Estimates, from a fitted model

For each compound: ML-estimated band gap [eV]; ML-estimated Young's modulus [gigapascals]; ML-estimated shear modulus [GPa]; ML-estimated thermal conductivity [W/(cm K)]
Na2Al6Te13Hg3 is 1.66 33.5 13.0 0.0076
TlH2C6S4I4O2 is 2.02 13.5 5.3 0.0108
Bi4Br0.2F0.8Cl3O4 is 3.24 71 28.9 0.0085
As19Fe4S68Sb21Tl8 (P1) is 1.32 31.0 12.5 0.0070
Pr0.95Cr0.05GeBS5 is 2.41 64 24.5 0.0138
Na0.8NbTl0.2Se2O7 is 3.55 69 28.9 0.0142
CsV4Ag11O16 is 2.09 35.9 13.6 0.0069
Ge2Ru2O7 is 1.16 242 91 0.097